Estimates for ideal, clean interfaces

Within ML-r2SCAN+rVV10, Fm-3m Pt(111) on Pnma Co2Si(001) is found to have a W$_{sep}$ of 4.36 J m-2.